Estimated by a model fitted to DFT

formula & method & remark & work of separation [J/m²] \\
\hline
orthorhombic Y4C5(110)/cubic MgAu(110) junction & estimated r²SCAN+rVV10 & - & 1.6 \\
C49 ZrSi2(010)/hexagonal Ta2AlC(0001) junction & estimated r²SCAN+rVV10 & - & 5.4 \\
oP10-CrB4(100)/monoclinic Pd7Se2(001) junction & estimated r²SCAN+rVV10 & - & 4.1 \\
tetragonal Ta2Ni(110)/rhombohedral GeTe(11-20) junction & estimated r²SCAN+rVV10 & this method failed a lab check: work of separation & 3.2 \\
orthorhombic Nb2B3(010)/tetragonal SrHCl(001) junction & estimated r²SCAN+rVV10 & this method failed a lab check: work of separation & 0.5 \\
trigonal CaSb2O6(10-11)/trigonal SrZn2P2(0001) junction & estimated r²SCAN+rVV10 & - & 1 \\
β-W(110)/fcc Pd(111) junction & estimated r²SCAN+rVV10 & - & 5.3 \\
orthorhombic NiGe(001)/tetragonal TaO2(101) junction & estimated r²SCAN+rVV10 & - & 1.6 \\
cubic Mo3Ga(110)/cubic Lu2Ti2O7(110) junction & estimated r²SCAN+rVV10 & this method failed a lab check: work of separation & 1.7 \\
hexagonal Ni3N(10-11)/tetragonal FePt(101) junction & estimated r²SCAN+rVV10 & - & 3.6 \\
P4/nmm ZrSiS(001) on R-3m RbYS2(0001) & estimated r²SCAN+rVV10 & this method failed a lab check: work of separation & 0.3 \\
monoclinic V2O5(001)/cubic SrO(100) junction & estimated r²SCAN+rVV10 & - & 0.6 \\
I4/mmm HfH2(112) on P-31m CdAs2O6(10-12) & estimated r²SCAN+rVV10 & this method failed a lab check: work of separation & 2.8 \\
α-MoGe2(001)/orthorhombic PtSi(100) junction & estimated r²SCAN+rVV10 & - & 3.2 \\
cubic RbF(100)/tetragonal SnO(001) junction & estimated r²SCAN+rVV10 & - & 0.2 \\
orthorhombic SiS2(110)/SiC(110) (F-43m) junction & estimated r²SCAN+rVV10 & - & 0.5 \\
fluorite-type ThO2(110) covered by Al3Sc(111) & estimated r²SCAN+rVV10 & this method failed a lab check: a work of adhesion's change between two substrates & 1 \\
Fm-3m ThN(100) on Pm-3m YPd3(100) & estimated r²SCAN+rVV10 & - & 3.2 \\
cubic Ir(111)/trigonal AlPO4(10-10) junction & estimated r²SCAN+rVV10 & this method failed a lab check: work of separation & 1 \\
P63mc GaN(10-10) on P-3m1 Er2O2Se(0001) & estimated r²SCAN+rVV10 & - & 1.4 \\
bcc Mo(100)/cubic CdTe(110) junction & estimated r²SCAN+rVV10 & this method failed a lab check: work of separation & 2.1 \\
Fm-3m Co2MnGa(110) on Pm-3m CoGa(110) & estimated r²SCAN+rVV10 & - & 4.4 \\
I41md NbP(103) on R-3 SbI3(01-12) & estimated r²SCAN+rVV10 & this method failed a lab check: work of separation & 0.8 \\
tetragonal LaOCl(001)/hexagonal SrCuAs(10-10) junction & estimated r²SCAN+rVV10 & - & 0.7 \\